Q: What does ML-r2SCAN and r2SCAN+rVV10 give for La2Zr2O5Te2 (space group No. 139)?
A: The static dielectric constant is 17.7.

Task: estimate the ML-r2SCAN and r2SCAN+rVV10 result for C8H10O3 (space group No. 4).
Answer: static dielectric constant 3.64

Task: estimate the ML-PBE0 result for BeBr2 (beryllium dibromide) (space group No. 205).
Answer: static dielectric constant 4.55

Task: estimate the ML-r2SCAN and HSE06 result for NiZr2O5 (space group No. 5).
Answer: static dielectric constant 18.0

Q: What does ML-r2SCANh give for LiRa2ReO6 (space group No. 225)?
A: The static dielectric constant is 24.7.

Task: estimate the ML-r2SCAN meta-GGA result for Y3SiAgS10 (space group No. 173).
Answer: static dielectric constant 14.3

Q: What does ML-r2SCAN meta-GGA give for SrMg3O4 (space group No. 174)?
A: The static dielectric constant is 11.5.

Task: estimate the ML-r2SCAN meta-GGA result for Cs2RbPaO4 (space group No. 12).
Answer: static dielectric constant 14.3

Q: What does ML-r2SCAN meta-GGA give for TaNbAs2O10 (space group C2)?
A: The static dielectric constant is 17.9.

Task: estimate the ML-HSE06 hybrid DFT result for SbO(NbO4) (space group C2/c).
Answer: static dielectric constant 23.6

Task: estimate the ML-r2SCAN and r2SCAN+rVV10 result for LiTlHVO3 (space group No. 5).
Answer: static dielectric constant 13.7

Q: What does ML-r2SCAN meta-GGA give for CsSO3Cl (space group P21/c)?
A: The static dielectric constant is 5.01.

Q: What does ML-r2SCAN+U and HSE06 give for La2MgNiO6 (space group No. 12)?
A: The static dielectric constant is 21.3.

Q: What does ML-r2SCAN and r2SCAN+rVV10 give for C4H4Cl6Ga2N2 (space group No. 7)?
A: The static dielectric constant is 4.25.

Task: estimate the ML-r2SCAN+U, with HSE06's ε∞ result for AlCrV2O8 (space group No. 12).
Answer: static dielectric constant 10.4

Task: estimate the ML-r2SCAN and PBEsol+U result for Y6MnSi2S14 (space group No. 143).
Answer: static dielectric constant 17.0

Task: estimate the ML-r2SCAN and r2SCAN+rVV10 result for AsP5 (space group No. 168).
Answer: static dielectric constant 9.5

Q: What does ML-r2SCAN meta-GGA give for NaLiB3N3O (space group No. 25)?
A: The static dielectric constant is 7.0.

Task: estimate the ML-r2SCAN+U and HSE06 result for SrFeSn(PO4)3 (space group No. 148).
Answer: static dielectric constant 10.3

Task: estimate the ML-PBE0 result for CaNi2O3 (space group P-3m1).
Answer: static dielectric constant 11.9

Q: What does ML-r2SCAN and r2SCAN+rVV10 give for Cs2Zn3Te4 (space group No. 72)?
A: The static dielectric constant is 9.4.

Task: estimate the ML-r2SCAN meta-GGA result for CuAl2VN4 (space group I-42m).
Answer: static dielectric constant 14.0

Q: What does ML-r2SCAN meta-GGA give for C12H18IN (space group No. 4)?
A: The static dielectric constant is 4.15.

Task: estimate the ML-r2SCAN and r2SCAN+rVV10 result for CsAgBr2 (space group Cmcm).
Answer: static dielectric constant 7.3